Machine-learning estimates, not calculations

{"formula": "Pm(0001) [P6₃/mmc]/bismuth telluride (0001) [R3̄m] junction", "xc": "ML-estimated r2SCAN+rVV10", "remark": "this method failed a lab check: work of separation", "ideal work of separation [J m⁻²]": 1.89}
{"formula": "V₂B₃(010) [Cmcm]/copper gallium oxide (011̄2) [R3̄m] junction", "xc": "ML-estimated r2SCAN+rVV10", "remark": "this method failed a lab check: work of separation", "ideal work of separation [J m⁻²]": 2.42}
{"formula": "I4/mmm Ca4As2O(001) on Fm-3m LiF(100)", "xc": "ML-estimated r2SCAN+rVV10", "ideal work of separation [J m⁻²]": 0.43}
{"formula": "titanium trialuminide (001) [I4/mmm]/tantalum carbide (100) [Fm3̄m] junction", "xc": "ML-estimated r2SCAN+rVV10", "ideal work of separation [J m⁻²]": 2.72}
{"formula": "niobium diboride (0001) [P6/mmm]/NbPd₃(112) [I4/mmm] junction", "xc": "ML-estimated r2SCAN+rVV10", "ideal work of separation [J m⁻²]": 4.63}
{"formula": "nickel germanide (001) [Pnma]/Hf₂Ge(101) [I4/mcm] junction", "xc": "ML-estimated r2SCAN+rVV10", "ideal work of separation [J m⁻²]": 3.13}
{"formula": "platinum(111) [Fm3̄m]/MgCu₂(110) [Fd3̄m] junction", "xc": "ML-estimated r2SCAN+rVV10", "ideal work of separation [J m⁻²]": 3.88}
{"formula": "Ta₃S₂(010) [Aem2]/Pd₇Se₂(101̄) [P2₁/c] junction", "xc": "ML-estimated r2SCAN+rVV10", "ideal work of separation [J m⁻²]": 1.11}
{"formula": "calcium telluride (100) [Fm3̄m]/lanthanum copper oxysulfide (001) [P4/nmm] junction", "xc": "ML-estimated r2SCAN+rVV10", "ideal work of separation [J m⁻²]": 0.89}
{"formula": "P63/mmc Ti2GaN(0001) on P4/mbm Hf3Si2(111)", "xc": "ML-estimated r2SCAN+rVV10", "ideal work of separation [J m⁻²]": 4.29}
{"formula": "CoGa(110) [Pm3̄m]/Na₃OCl(110) [Pm3̄m] junction", "xc": "ML-estimated r2SCAN+rVV10", "remark": "this method failed a lab check: work of separation", "ideal work of separation [J m⁻²]": 0.54}
{"formula": "thulium nitride (100) [Fm3̄m]/scandium aluminate (100) [Pnma] junction", "xc": "ML-estimated r2SCAN+rVV10", "ideal work of separation [J m⁻²]": 1.25}
{"formula": "dimolybdenum nitride (100) [I4₁/amd]/AlTi₄N₃(0001) [P6₃/mmc] junction", "xc": "ML-estimated r2SCAN+rVV10", "ideal work of separation [J m⁻²]": 4.74}
{"formula": "pentaniobium trisilicide (100) [I4/mcm]/silver(111) [Fm3̄m] junction", "xc": "ML-estimated r2SCAN+rVV10", "ideal work of separation [J m⁻²]": 2.6}
{"formula": "P63/mmc Pt2B(0001) on Pm-3m LaB6(111)", "xc": "ML-estimated r2SCAN+rVV10", "ideal work of separation [J m⁻²]": 2.9}
{"formula": "ZrRu(100) [Pm3̄m]/tin dioxide (101) [P4₂/mnm] junction", "xc": "ML-estimated r2SCAN+rVV10", "remark": "this method failed a lab check: work of separation", "ideal work of separation [J m⁻²]": 4.53}